Output of a DFT surrogate for materials that may not exist (not calculations).

Crystal; Theory; Energy per unit interface area [J m⁻²]
AuCu on InP(110); ML-r2SCAN meta-GGA; 0.68
tin on an AlGaN2 (0001) substrate; ML-r2SCAN meta-GGA; 1.18
niobium ditelluride on a zinc sulfide (110) substrate; ML-r2SCAN meta-GGA; 0.91
zirconium monoarsenide on an InGaAs2 (001) substrate; ML-r2SCAN meta-GGA; 0.72